Surrogate-model predictions

compound & symmetry & case & theory & remark & result \\
\hline
4H-SiC & P63mc & single K atom replacing C paired with a single P atom replacing Si at nearest-neighbour distance & ML-HSE06 & shallow levels aren't counted & transition level above valence band (-1/-2) 2.09 eV \\
α-GaN & - & P_N substitution beside La in place of one Ga atom & ML-HSE06 & shallow levels aren't counted & +1/0 thermodynamic level (from VBM) 0.65 eV \\
HfSiO4 & I41/amd & Cd replacing a Si atom next to Y in place of one Hf atom & ML-HSE06 & - & binding energy of the complex formed via Cd_Si(+1) + Y_Hf(0) → Cd_Si–Y_Hf(+1) 0.55 eV \\
wurtzite AlN & - & Cd_Al substitutional defect immediately neighbouring O substituting for N & ML-predicted HSE06 & - & reaction energy gain for Cd_Al(-1) + O_N(+1) → Cd_Al–O_N(0) 1.14 eV \\
quartz-type GeO2 & - & C_O-La_Ge complex & ML-predicted HSE06 & shallow levels aren't counted & transition level above valence band (+2/+1) 1.98 eV \\
HfO2 & P21/c & +2 state of Fe(i), monoclinic & ML-estimated r2SCAN & - & rate-limiting migration barrier 3.45 eV \\
SiGe, ordered as zinc blende (the real alloy is random) & - & nearest-neighbor pair of a V_Ge vacancy and Ta substituting for Ge & surrogate HSE06 & shallow levels aren't counted & depth of the -1/-2 level below the CBM 0.21 eV \\
cubic diamond (C) & - & Mg on C's site next to interstitial Na & surrogate HSE06 & - & complex binding energy for total charge +1 2.14 eV \\
bulk 2H-WS2 & - & Ti on the W sublattice and substitutional P on the W site side by side & ML-predicted HSE06 & shallow levels aren't counted & CBM-referenced depth of ε(-2/-3) 0.25 eV \\
Co & P63/mmc & Sr_Co + V_Co complex, hcp & ML-predicted r2SCAN & - & migration barrier 1.58 eV \\
diamond-cubic Ge & - & Ru on Ge's site next to Sn on Ge's site & ML-predicted HSE06 & - & pair binding energy (Ru_Ge(+2) + Sn_Ge(0) → Ru_Ge–Sn_Ge(+2)) 0.09 eV \\
W & - & Mn on W moving with a neighbouring V_W, bcc & surrogate r2SCAN & - & diffusion barrier 1.94 eV \\
cubic Y2O3 & Ia-3 & missing O atom beside a Ba_Y substitution & ML-estimated HSE06 & - & defect-pair binding energy for Ba_Y(-1) + v_O(+1) → Ba_Y–v_O(0) 0.71 eV \\
β-Si3N4 & P63/m & vacancy of N next to interstitial vanadium (V, which isn't a vacancy) & ML-predicted HSE06 & - & complex binding energy for (V$_{\mathrm{N}}$-vanadium$_{\mathrm{i}}$)′′ from V$_{\mathrm{N}}$′ + vanadium$_{\mathrm{i}}$′ (positive if bound) 3.5 eV \\
GaAs & F-43m & I migration by the vacancy mechanism, zinc-blende, on As's site, paired with a vacancy of As, charge -2 & estimated r2SCAN & - & migration energy 3 eV \\
La2O3 & P-3m1 & mobile interstitial As in charge state +1, hexagonal & ML-r2SCAN & - & migration energy 1.06 eV \\
Hf0.5Zr0.5O2 in hafnia's polar orthorhombic form, with Hf and Zr in alternate (001) planes & - & N on O's site next to Na on Hf's site & estimated HSE06 & - & pair binding energy (N_O(+1) + Na_Hf(-3) → N_O–Na_Hf(-2)) 1.02 eV \\
BeO & P63mc & interstitial Pd diffusion, wurtzite, charge +1 & ML-estimated HSE06 & - & rate-limiting migration barrier 1.06 eV \\
ZrO2 & P42/nmc & N migration by the interstitial mechanism, tetragonal, charge -1 & ML-estimated r2SCAN & - & migration barrier 1.12 eV \\
zircon, ZrSiO4 & - & P atom occupying a Zr site next to Sr replacing a Si atom & surrogate HSE06 & shallow levels aren't counted & transition level above valence band (-1/-3) 5.29 eV \\
YF3 & Pnma & Zr migration by the interstitial mechanism, orthorhombic, charge +4 & ML-r2SCAN & - & migration barrier 2.32 eV \\
cubic In2O3 & - & K on the In site beside a C atom occupying an O site & ML-estimated HSE06 & - & reaction energy gain for C_O(+6) + K_In(-2) → C_O–K_In(+4) 4.38 eV \\
diamond cubic Si & - & N at an interstitial site and a single Fe interstitial on neighbouring sites & ML-predicted HSE06 & - & binding energy of the neutral pair 1.46 eV \\
alpha-Al2O3 & R-3c & single W atom replacing Al directly beside the W-on-Al substitution & estimated HSE06 & - & complex binding energy with E_F at the valence band's top -3.08 eV \\